Estimated by a model fitted to DFT

ML-predicted r2SCAN+rVV10 gives hexagonal ZnS(0001)A [4H polytype] with a B2 TiTc(111) overlayer (remark: this method failed a lab check: work of separation) a work of separation of 2.38 J/m².

ML-predicted r2SCAN+rVV10 predicts that orthorhombic Hf₃AlN(001) with a rhombohedral PdCoO₂(0001) overlayer has a work of separation of 5.35 J/m².

ML-predicted r2SCAN+rVV10 predicts that L10 NbIr(101) with a hexagonal Mg(101̄1) overlayer has a work of separation of 2.71 J/m².

ML-predicted r2SCAN+rVV10 predicts that Fd-3m Si(111) on I4/mmm Sm2O2Te(101) has a work of separation of 1.38 J/m².

ML-predicted r2SCAN+rVV10 predicts that post-perovskite CaPtO₃(001) with a rhombohedral RbLuO₂(0001) overlayer has a work of separation of 1 J/m².

ML-predicted r2SCAN+rVV10 predicts that cuprite Cu₂O(111) with an orthorhombic BiTi₈O₇(010) overlayer (remark: this method failed a lab check: work of separation) has a work of separation of 1.66 J/m².

ML-predicted r2SCAN+rVV10 gives hcp Er(0001) with a trigonal PtSe₂(0001) overlayer a work of separation of 2.84 J/m².

ML-predicted r2SCAN+rVV10 predicts that γ-AgI(110) with a rutile IrO₂(110) overlayer (remark: this method failed a lab check: work of separation) has a work of separation of 1.15 J/m².

ML-predicted r2SCAN+rVV10 gives monoclinic Ni₃Sn₄(201̄) with a body-centered tetragonal In(001) overlayer a work of separation of 1.83 J/m².

ML-predicted r2SCAN+rVV10 gives hexagonal SrAgP(101̄0) with a cubic YP(100) overlayer (remark: this method failed a lab check: work of separation) a work of separation of 0.67 J/m².

ML-predicted r2SCAN+rVV10 gives La(111) on HfGeO4(001) (scheelite structure) (remark: this method failed a lab check: a work of adhesion's change between two substrates) a work of separation of 2.97 J/m².

ML-predicted r2SCAN+rVV10 gives perovskite GdGaO₃(110) with an orthorhombic CoB(001) overlayer (remark: this method failed a lab check: work of separation) a work of separation of 2.02 J/m².

ML-predicted r2SCAN+rVV10 gives fcc Pd(110) with an orthorhombic VB(010) overlayer a work of separation of 4.61 J/m².

ML-predicted r2SCAN+rVV10 gives Pbcn W2C(101) on Im-3m Mo(110) a work of separation of 5.02 J/m².

ML-predicted r2SCAN+rVV10 predicts that tetragonal AgLaOS(001) with an orthorhombic Sr₂Ta₂O₇(010) overlayer has a work of separation of 0.8 J/m².

ML-predicted r2SCAN+rVV10 predicts that orthorhombic Ni₂Ge(100) with a hexagonal Ti₅Si₃(101̄0) overlayer has a work of separation of 3.92 J/m².